{"compound": "α-Al", "system": "La in dilute solid solution", "method": "ML-r2SCAN meta-GGA", "heat of solution with respect to the pure elemental solute [eV]": 0.45}
{"compound": "a-SiO2/(Lu,Th)O_x/a-HfO2 (Lu:Th = 50:50 in the interlayer)", "method": "ML-r2SCAN meta-GGA", "remark": "a learned potential made the glass; this method failed a lab check; the HfO2 is largely crystalline", "threshold-voltage change (ΔV_TH) [V]": -0.285}
{"compound": "glassy silicon boron magnesium oxide (Si0.69B0.16Mg0.15O1.77)", "method": "ML-r2SCAN with HSE06's shift", "remark": "a learned potential made the glass; this method failed a lab check", "estimated E_Tauc [eV]": 7.06}
{"compound": "Sr2Si(010)/LaNbO4(22-1) heterointerface, lattice match 2", "method": "ML-r2SCAN+rVV10 with HSE06 band edges", "valence band offset of Sr2Si with respect to LaNbO4 [eV]": 4.29}
{"compound": "Si3ZrO8", "space_group": "P-1", "system": "Se interstitial (Se_i)", "method": "an ML model of the study of a defect (r2SCAN, against HSE06's band edges)", "remark": "further charges may be stable", "defect formation energy for a midgap Fermi level, minimized over the allowed atomic chemical potentials [eV]": 3.70}
{"compound": "ScPd2Ga on top of H-terminated diamond(111)", "method": "ML-r2SCAN meta-GGA", "interface energy E_int [J/m^2]": 0.02}
{"compound": "amorphous Ba56Zr36La8 oxide", "method": "ML-r2SCAN+rVV10", "remark": "a learned potential made the glass", "energy of formation ΔE_f [eV/atom]": -3.37}
{"compound": "Ga2Ru4RhTi", "space_group": "P4/mmm", "method": "ML-r2SCAN meta-GGA", "formation energy from the elements [eV/atom]": -0.41}